Estimated by a model fitted to DFT

[ML-r2SCAN+rVV10] Au(111) in contact with Sn-terminated SrSnO3(010) (remark: this method failed a lab check: a work of adhesion's change between two substrates): work of separation (WoS) = 1 J/m^2
[ML-r2SCAN+rVV10] fcc Ag(111)/tetragonal InGaAs2(100) [zincblende (110)] interface (remark: this method failed a lab check: work of separation): work of interfacial separation = 1.2 J/m^2
[ML-r2SCAN+rVV10] Cmcm HfTe5(010) on I4/mcm TlSe(100) (remark: this method failed a lab check: work of separation): work of interfacial separation = 0.2 J/m^2
[ML-r2SCAN+rVV10] monoclinic Ga2Se3(010)/antifluorite Na2O(110) interface: work of interfacial separation = 1.5 J/m^2
[ML-r2SCAN+rVV10] Hf(0001) in contact with ZnTiO3(10−14) (remark: this method failed a lab check: a work of adhesion's change between two substrates): work of separation (WoS) = 2.9 J/m^2
[ML-r2SCAN+rVV10] Immm Ti3B4(001) on I-42d AgInS2(101) (remark: this method failed a lab check: work of separation): work of interfacial separation = 2.2 J/m^2
[ML-r2SCAN+rVV10] tetragonal YSi2(001)/hexagonal LaCu2(10-11) interface: work of interfacial separation = 2.6 J/m^2
[ML-r2SCAN+rVV10] C15 MgCu2(100)/tetragonal WSi2(001) interface: work of interfacial separation = 3 J/m^2
[ML-r2SCAN+rVV10] orthorhombic Pd7Se4(110)/tetragonal Mn2Au(103) interface: work of interfacial separation = 2.4 J/m^2
[ML-r2SCAN+rVV10] cubic ScSb(100)/cubic LaRu2(100) interface: work of interfacial separation = 2 J/m^2
[ML-r2SCAN+rVV10] antifluorite Ir2P(110)/sulvanite-type Cu3VSe4(110) interface (remark: this method failed a lab check: work of separation): work of interfacial separation = 1.4 J/m^2
[ML-r2SCAN+rVV10] β-Ta2N(10-10)/pyrochlore Gd2Ti2O7(100) interface (remark: this method failed a lab check: work of separation): work of interfacial separation = 2.3 J/m^2
[ML-r2SCAN+rVV10] monoclinic CoGe(001)/cubic KZnF3(100) interface (remark: this method failed a lab check: work of separation): work of interfacial separation = 1.2 J/m^2
[ML-r2SCAN+rVV10] hexagonal BaNiO3(10-10)/cubic KCl(110) interface: work of interfacial separation = 0.5 J/m^2
[ML-r2SCAN+rVV10] Ir(111) in contact with baddeleyite-type HfO2(001) (remark: this method failed a lab check: a work of adhesion's change between two substrates): work of separation (WoS) = 1.5 J/m^2
[ML-r2SCAN+rVV10] A15 Cr3Si(111)/trigonal SrMg2Sb2(0001) interface (remark: this method failed a lab check: work of separation): work of interfacial separation = 2 J/m^2